Output of a DFT surrogate for materials that may not exist (not calculations).

Q: What does ML-r²SCAN give for ZrNa2H6 in Fm-3m?
A: The hole mass is 0.96 m_e.

Q: What does ML-r²SCAN+rVV10 give for C15H18Fe2O in P-1?
A: The hole mass is 29.8 m_e.

Task: estimate the ML-r²SCAN result for TmHoY2Br2Cl2O4 in Pca21.
Answer: hole mass 1.72 m_e

Q: What does ML-r²SCAN give for Pb2Zn3Se4O12I2 in P2/c?
A: The hole mass is 3.11 m_e.

Task: estimate the ML-r²SCAN+U+rVV10 result for WCs2Br4Cl2 in P-1.
Answer: hole mass 5.6 m_e

Task: estimate the ML-r²SCAN+rVV10 result for CaBiRbTe3 in R3.
Answer: hole mass 1.82 m_e

Task: estimate the ML-r²SCAN result for Cs2FeZnH6 in P-3m1.
Answer: hole mass 18.7 m_e

Q: What does ML-r²SCAN+U give for Ba3VO8Np in C2/m?
A: The hole mass is 20.3 m_e.

Task: estimate the ML-r²SCAN+rVV10 result for NaC3O2N4H3 in P-1.
Answer: hole mass 10.4 m_e

Q: What does ML-r²SCAN+rVV10 give for N9H13BrO4 in P21?
A: The hole mass is 16.8 m_e.

Task: estimate the ML-HSE06 with spin-orbit coupling where it matters, averaged at 300 K, over all directions result for chalcopyrite SnMgSb2.
Answer: mean hole mass in HSE06 0.33 mₑ

Task: estimate the ML-r²SCAN result for AlScMgO4 in Imma.
Answer: hole mass 2.06 m_e